Machine-learning estimates, not calculations

wurtzite BeO in P63mc, Mo on Be's site next to Ta on Be's site
functional: ML-predicted hybrid DFT (HSE06)
binding energy (positive if they attract) (Fermi level at mid-gap): 0.38 eV

m-HfO2, (Li_i + Y_Hf) complex
functional: surrogate hybrid DFT (HSE06)
binding energy (positive if they attract) (between neutral defects): 5.28 eV

diamond cubic Si in Fd-3m, vanadium interstitial neighboring a Na interstitial
functional: ML-hybrid DFT (HSE06)
binding energy (positive if they attract) (Fermi level at the conduction band's bottom): 0.57 eV

ordered Hf0.5Zr0.5O2 in Pc, (W_Hf + Mn_Hf) complex, alloy with ordered site occupancy
functional: ML-hybrid DFT (HSE06)
binding energy (positive if they attract) (Mn_Hf(-2) + W_Hf(+2) → Mn_Hf–W_Hf(0)): 1 eV

cubic BN, (K_i + Ge_B) complex
functional: surrogate hybrid DFT (HSE06)
binding energy (positive if they attract) (Ge_B(+1) + K_i(+1) → Ge_B–K_i(+2)): -0.75 eV

C in Fd-3m, Sn on C's site next to interstitial Cl
functional: ML-predicted hybrid DFT (HSE06)
binding energy (positive if they attract) (Sn_C(0) + Cl_i(+1) → Sn_C–Cl_i(+1)): 0.47 eV

zinc-blende SiGe in F-43m, B on Si's site next to P on Si's site, an ordered alloy
functional: ML-predicted hybrid DFT (HSE06)
binding energy (positive if they attract) (Fermi level at the valence band's top): 0.28 eV

4H-CSi in P63mc, (O_i + Sc_Si) complex
functional: ML-predicted hybrid DFT (HSE06)
binding energy (positive if they attract) (Fermi level at the conduction band's bottom): -0.15 eV

zinc-blende AsGa, (Sc_Ga + Be_Ga) complex
functional: ML-predicted hybrid DFT (HSE06)
binding energy (positive if they attract) (Be_Ga(-1) + Sc_Ga(0) → Be_Ga–Sc_Ga(-1)): 0.03 eV

monoclinic O2Zr, (Cr_i + Cl_O) complex
functional: surrogate hybrid DFT (HSE06)
binding energy (positive if they attract) (Fermi level at mid-gap): -0.16 eV

monoclinic Ga2O3, (P_Ga + Mg_Ga) complex
functional: ML-hybrid DFT (HSE06)
binding energy (positive if they attract) (Mg_Ga(-1) + P_Ga(0) → Mg_Ga–P_Ga(-1)): 0.25 eV

alpha-Al2O3, vanadium interstitial neighboring a vacant O site
functional: estimated hybrid DFT (HSE06)
binding energy (positive if they attract) (between neutral defects): 2.04 eV

wurtzite GaN in P63mc, Ca on Ga's site next to Re on Ga's site
functional: estimated hybrid DFT (HSE06)
binding energy (positive if they attract) (Ca_Ga(-1) + Re_Ga(+1) → Ca_Ga–Re_Ga(0)): 0.74 eV

alpha-quartz O2Si in P3221, (Sn_Si + P_O) complex
functional: surrogate hybrid DFT (HSE06)
binding energy (positive if they attract) (P_O(+2) + Sn_Si(0) → P_O–Sn_Si(+2)): 2.04 eV

zinc-blende AlAs, (Ni_i + Re_Al) complex
functional: ML-predicted hybrid DFT (HSE06)
binding energy (positive if they attract) (Re_Al(0) + Ni_i(0) → Re_Al–Ni_i(0)): 0.4 eV

rutile GeO2 in P42/mnm, Li on Ge's site next to Mg on Ge's site
functional: surrogate hybrid DFT (HSE06)
binding energy (positive if they attract) (between neutral defects): 1.83 eV

alpha-OSn in P4/nmm, (Mo_Sn + F_O) complex
functional: surrogate hybrid DFT (HSE06)
binding energy (positive if they attract) (between neutral defects): 0.05 eV

c-In2O3, (Mo_In + Mn_In) complex
functional: ML-hybrid DFT (HSE06)
binding energy (positive if they attract) (Mn_In(0) + Mo_In(+1) → Mn_In–Mo_In(+1)): 0.15 eV

rock-salt MgO, (P_Mg + B_Mg) complex
functional: ML-hybrid DFT (HSE06)
binding energy (positive if they attract) (B_Mg(+1) + P_Mg(+3) → B_Mg–P_Mg(+4)): 0.37 eV

GaInO4Zn in P2/m, (O_i + Ta_Ga) complex, alloy with ordered site occupancy
functional: surrogate hybrid DFT (HSE06)
binding energy (positive if they attract) (between neutral defects): 2.64 eV

molybdenite (MoS2) in P63/mmc, (Sr_Mo + Se_S) complex
functional: ML-hybrid DFT (HSE06)
binding energy (positive if they attract) (Fermi level at the valence band's top): 0.19 eV

wurtzite AlN in P63mc, (Co_i + Cl_N) complex
functional: ML-predicted hybrid DFT (HSE06)
binding energy (positive if they attract) (Fermi level at the conduction band's bottom): 0.92 eV

beta-Si3N4 in P63/m, Ti on Si's site next to interstitial K
functional: ML-estimated hybrid DFT (HSE06)
binding energy (positive if they attract) (Fermi level at mid-gap): 0.3 eV

hexagonal La2O3 in P-3m1, (Sr_La + Sc_La) complex
functional: surrogate hybrid DFT (HSE06)
binding energy (positive if they attract) (Sc_La(0) + Sr_La(-1) → Sc_La–Sr_La(-1)): 0.14 eV